Q: What does ML-r²SCAN with HSE06 band edges give for Ra on Mg's site in RaMgSi2O6 [C2/c] (in the growth that favours it most) (remark: further charges may be stable)?
A: The formation energy for E_F in the middle of the band gap is 2.83 eV.

Q: What does ML-HSE06+D3 give for Zn3MnS4 [I-42m]?
A: The estimated VBM–CBM gap is 3.43 eV.